compound  functional  remark  ε(0)
amorphous Ga37Sb18Se23S22  ML-r2SCAN  a learned potential made the glass  16.6
Ga16.5Al15.7Hf5.5Mg1.6O60.8 glass  ML-r2SCAN  a learned potential made the glass  11.3
LaBNH glass (atomic ratio La:B:N:H = 11:19:42:28, 1.727 g/cm3)  ML-r2SCAN  a learned potential made the glass  9.5
amorphous Zn50Sn24In19Pb7 oxide  ML-r2SCAN  a learned potential made the glass  15.5
Ta–Ge–B–O–N glass (24.3 at.% Ta, 8.2 at.% Ge, 1.7 at.% B, 37.5 at.% O and 28.3 at.% N)  ML-r2SCAN  a learned potential made the glass  19.6
Al14.9Hf12.1Nb7.6O65.5 glass  ML-r2SCAN  a learned potential made the glass  15.4
Zr18Te9Bi7.6O65.4 glass  ML-r2SCAN  a learned potential made the glass  20.9
amorphous Bi48Mo39Ge13 oxide  ML-r2SCAN  a learned potential made the glass  19.6
Zn28.8Sn14.2O57.1 glass  ML-r2SCAN  a learned potential made the glass  14.3
La13.9Sn13.5Zn12.3O60.2 glass  ML-r2SCAN  a learned potential made the glass  18.1
Si20.5Al12.5K4.9O62.1 glass  ML-r2SCAN  a learned potential made the glass  5.36
P18.8Y13.6O67.5 glass  ML-r2SCAN  a learned potential made the glass  8.8
amorphous W-doped Ga2O3 (3 cation % W)  ML-r2SCAN  a learned potential made the glass  11.3
WGeTeS glass (atomic ratio W:Ge:Te:S = 32:13:29:26)  ML-r2SCAN  a learned potential made the glass  16.7
Ga19.8Sn11.7Si5.1O63.4 glass  ML-r2SCAN  a learned potential made the glass  11.4
amorphous Si52Ge26Ti22 oxide  ML-r2SCAN  a learned potential made the glass  5.82
Nb10.2Ti7.9Sc7.6Hf7.2O67.1 glass  ML-r2SCAN  a learned potential made the glass  23.1
Bi17.1Ta16.4O66.6 glass  ML-r2SCAN  a learned potential made the glass  25.6
amorphous Nb71Ge17Si12 oxide  ML-r2SCAN  a learned potential made the glass  15.5
Sn25.1Ca12.4O62.5 glass  ML-r2SCAN  a learned potential made the glass  13.9
Si22.7P6.3Al4O67.1 glass  ML-r2SCAN  a learned potential made the glass  4.06
Sr30.4Al15.7O53.9 glass  ML-r2SCAN  a learned potential made the glass  12.0
Sn19.5In10.8Al5.8O63.9 glass  ML-r2SCAN  a learned potential made the glass  14.3
Sn24.9Si7.1Ga1.7O66.4 glass  ML-r2SCAN  a learned potential made the glass  12.1